Surrogate-model predictions

hexagonal germania, Sc–P defect pair (ScGe–PO) by estimated HSE06 (remark: shallow levels aren't counted) → (+/0) charge transition level above the VBM 2.69 eV
wurtzite aluminum nitride (space group P6_3mc, hexagonal), Y–Sc defect pair (YAl–ScAl) by ML-predicted HSE06 (remark: shallow levels aren't counted) → (+/0) charge transition level above the VBM 0.17 eV
wurtzite beryllium oxide, interstitial N (N_i) diffusion, q=+3 by surrogate r2SCAN → migration barrier 2.36 eV
zinc-blende gallium antimonide (space group F-43m, cubic), vacancy–Zr defect pair (VGa–ZrGa) by surrogate HSE06 → Eb for Zr_Ga^• + v_Ga′′ → (Zr_Ga-v_Ga)′ (isolated defects minus complex) 0.62 eV
wurtzite zinc oxide, complex formed by the vanadium interstitial and a F-on-O substitution by surrogate HSE06 → Eb for F_O^• + vanadium_i^•• → (F_O-vanadium_i)^••• (isolated defects minus complex) -1.04 eV
4H-silicon carbide, As–Ag defect pair (AsSi–AgC) by ML-estimated HSE06 → Eb for neutral pair from neutral constituents (isolated defects minus complex) 3.02 eV
zinc telluride (ZnTe) (space group F-43m, cubic), vacancy–Re defect pair (VZn–ReZn) by estimated HSE06 → Eb for Re_Zn^× + v_Zn′′ → (Re_Zn-v_Zn)′′ (isolated defects minus complex) 0.16 eV
alpha-gallium nitride, N–La defect pair (N_i–La_Ga) by ML-estimated HSE06 → Eb for Fermi level at the conduction band minimum (isolated defects minus complex) 0.38 eV
Cu2O (space group Pn-3m), Hf on Cu's site next to Si on Cu's site by surrogate HSE06 (remark: shallow levels aren't counted) → (2+/+) charge transition level above the VBM 0.85 eV
IGZO (InGaZnO4) (space group P2/m, monoclinic), vacancy–Cd defect pair (VIn–CdGa), ordered mixed crystal by estimated HSE06 → Eb for neutral pair from neutral constituents (isolated defects minus complex) 0.88 eV
Si2N2O (space group Cmc21), Al on Si's site next to Li on Si's site by surrogate HSE06 (remark: shallow levels aren't counted) → acceptor ionization energy (0/-) 1.41 eV
boron nitride (BN) (space group F-43m, cubic), Cl–C defect pair (Cl_i–C_B) by estimated HSE06 → Eb for neutral pair from neutral constituents (isolated defects minus complex) 3.12 eV
beta-Si3N4 (space group P63/m), Cd on Si's site next to interstitial Fe by surrogate HSE06 (remark: shallow levels aren't counted) → donor ionization energy (+/0) 5 eV
diamond cubic Si (space group Fd-3m), Se on Si's site next to interstitial Cu by estimated HSE06 (remark: shallow levels aren't counted) → donor ionization energy (+/0) 0.25 eV
rhombohedral LaAlO3 (space group R-3c), interstitial H next to interstitial Mn by ML-HSE06 (remark: shallow levels aren't counted) → (-/2-) charge transition level above the VBM 5.21 eV
alpha-SnO (space group P4/nmm), Si on Sn's site next to interstitial Be by ML-predicted HSE06 → Eb for neutral pair from neutral constituents (isolated defects minus complex) 0.47 eV
sphalerite-type cadmium telluride, P–C defect pair (PTe–CTe) by surrogate HSE06 (remark: shallow levels aren't counted) → (+/-) charge transition level above the VBM 0.4 eV
zinc-blende gallium arsenide (space group F-43m, cubic), La–As defect pair (LaGa–AsGa) by surrogate HSE06 → Eb for As_Ga^• + La_Ga^× → (As_Ga-La_Ga)^• (isolated defects minus complex) 0.17 eV
bixbyite In2O3 (space group Ia-3), F on O's site next to Li on In's site by ML-HSE06 (remark: shallow levels aren't counted) → (2+/+) charge transition level below the CBM 2.38 eV
hexagonal lanthana, interstitial Ta (Ta_i) diffusion, q=+3 by ML-predicted r2SCAN → migration barrier 1.96 eV
ferroelectric orthorhombic hafnia, H–As defect pair (H_i–As_Hf) by ML-predicted HSE06 → Eb for neutral pair from neutral constituents (isolated defects minus complex) 3.21 eV
rutile tin dioxide (space group P4_2/mnm, tetragonal), Be–Al defect pair (BeSn–AlSn) by estimated HSE06 → Eb for neutral pair from neutral constituents (isolated defects minus complex) 1.06 eV
beta-gallium(III) oxide (space group C2/m, monoclinic), F–Na defect pair (F_i–Na_Ga) by surrogate HSE06 → Eb for Fermi level in the middle of the gap (isolated defects minus complex) 0.13 eV
diamond-cubic germanium (space group Fd-3m, cubic), Na–C defect pair (Na_i–C_i) by ML-estimated HSE06 → Eb for C_i^× + Na_i^• → (C_i-Na_i)^• (isolated defects minus complex) 0.59 eV